A fitted model's guesses for possibly hypothetical materials (not calculations).

When Ca₂TiO₄ (space group Fd3̄m) is calculated with ML-DFT (r2SCAN), the predicted direct band gap is 4.59 eV.

When (N₂Li₆)(C₂O₂N₈) (space group P3₁) is calculated with ML-hybrid DFT (HSE06), the predicted direct band gap is 5.22 eV.

When Ag₂Cu₂ThSiO₄(AsO₄)₂ (space group I4₁/acd) is calculated with ML-hybrid DFT (HSE06), the predicted direct band gap is 3.14 eV.

When Sr₂MnUO₆ (space group Fm3̄m) is calculated with ML-r2SCAN+U, the predicted direct band gap is 1.14 eV.

We ran ML-DFT (r2SCAN) on Mg₄SiN₄ (space group Cmcm) and found that its predicted direct band gap is 2.49 eV.

We ran ML-r2SCAN+rVV10 on C15H18FeLiN (space group P-1) and found that its predicted direct band gap is 3.06 eV.

When Al₂BiBO₆ (space group P1̄) is calculated with ML-hybrid DFT (HSE06), the predicted direct band gap is 4.81 eV.

We ran ML-hybrid DFT (HSE06) on FrPb(HF₂)₃ (space group P1) and found that its predicted direct band gap is 6.56 eV.

We ran ML-r2SCAN+rVV10 on Se₁₇H₁₃ScF₂N₂O (space group P1̄) and found that its predicted direct band gap is 1.79 eV.

We ran ML-DFT (r2SCAN) on Rb₂CuAuH₆ (space group I4/mmm) and found that its predicted direct band gap is 2.02 eV.

We ran ML-DFT (r2SCAN) on YErO₃ (space group Pnma) (remark: 4f levels left out) and found that its predicted direct band gap is 5.12 eV.

We ran ML-hybrid DFT (HSE06) on Zn4Ga3B5O16 (space group P2) and found that its predicted direct band gap is 5.47 eV.

We ran ML-DFT (r2SCAN) on Al12In4Se12S3O9 (space group I41md) and found that its predicted direct band gap is 1.86 eV.

When LiV₄Se₁₀ (space group P1) is calculated with ML-hybrid DFT (HSE06), the predicted direct band gap is 0.77 eV.

When strontium aluminate (space group Pbcm) is calculated with ML-r2SCANh, the predicted direct band gap is 5.76 eV.

When C₁₃H₁₆ClBr₃O₂S (space group P1̄) is calculated with ML-r2SCAN+rVV10, the predicted direct band gap is 3.57 eV.

When ZrSi2O6 (space group C2/c) is calculated with ML-hybrid DFT (HSE06), the predicted direct band gap is 7.04 eV.

When Sr2Co4Te3Cl6 (space group P4/nmm) is calculated with ML-rev-vdW-DF2, the predicted direct band gap is 0.41 eV.

When C₆H₈ZnN₂O₄S (space group Cmcm) is calculated with ML-r2SCAN+rVV10, the predicted direct band gap is 3.47 eV.

We ran ML-r2SCANh on Ca₅La₃Y₂Ga₅O₂₀ (space group Pnma) and found that its predicted direct band gap is 5.12 eV.

We ran ML-hybrid DFT (HSE06) on ordered K₀.₂₅Na₀.₂₅Li₀.₅YTe₂ (space group Imm2) and found that its predicted direct band gap is 1.74 eV.

We ran ML-DFT (r2SCAN) on BeSc₃C₂F₃ (space group P6₃mc) and found that its predicted direct band gap is 1.62 eV.

We ran ML-hybrid DFT (HSE06) on Ag₂HgOI₂ (space group Cmc2₁) and found that its predicted direct band gap is 2.11 eV.

When CaTl₂Fe₃N₂O₁₀ (space group P2₁2₁2) is calculated with ML-r2SCAN+U, the predicted direct band gap is 1.68 eV.